# Neural-network predictions for real and hypothetical materials (not simulated directly)

trigonal Y<sub>3</sub>Zr<sub>9</sub>Zn<sub>8</sub>Si<sub>8</sub> (P321) / ML-r2SCAN meta-GGA / crystal binding energy relative to isolated atoms: 4.73 eV/atom